Cs3Fe6Ge2As4 [Fm-3m] by ML-r²SCAN -> volume magnetization μ0M 0.001 T
Ir2TiGe [Fm-3m], (110) surface by ML-r²SCAN -> isotropic surface stress f (tensile positive) 4.61 N/m
IrSeI [I41md] by ML-r2SCAN+rVV10 -> volume magnetization μ0M 0.007 T
Pd7MgW2Te2 [I4/mmm] by ML-r²SCAN -> real part of the dielectric constant at a wavelength of 633 nm -5.0
GaCd2ScSe4 [I-42m] by ML-HSE06 -> crystal density 4.66 g cm⁻³
InMgScS4 [Imma], (011) surface, from the bulk band edges by ML-r2SCAN+rVV10 -> EA 4.04 eV
GaPbBa [P63/mmc] by ML-r²SCAN -> magnetization M 0.000 μ_B/atom
GaIn3La4 [P4/mmm] by ML-r²SCAN -> ρλ product along the best axis 27.1 ×10⁻¹⁶ Ω m²
Hf2MnFe3 [R-3m] by ML-r²SCAN -> spectral width of the indefinite-permittivity range 0.000 eV
VTi2YO8 [C2/m] by ML-r2SCAN shifted to the HSE06 gap -> predicted offset of the absorption onset above the band gap 0.335 eV
Al2CdTe3S [P1] by ML-r2SCAN+rVV10 and r2SCAN -> energy-harvesting figure of merit FOM_max 0.36 GPa
PtSn4/AlGaN2(000-1) Schottky junction by ML-r2SCAN with HSE06 band edges (remark: this method failed a lab check) -> EF − Ev at the interface 1.81 eV
Zr2IrSiCu2Al2 [P-4m2] by ML-r²SCAN -> luminous transmittance T_lum for a 10 nm thin film 25.7 %
Zn3In8Ba3 [Immm] by ML-r²SCAN -> Fermi-level density of states 0.333 per eV per atom
Cs2NaCoF6 [Immm] by ML-r2SCAN+U -> zero-point energy 38.9 meV/atom
Cs4MnRuO6 [C2] by ML-r2SCAN+U -> lowest energy among non-FM spin configurations, referenced to FM -4 meV per magnetic atom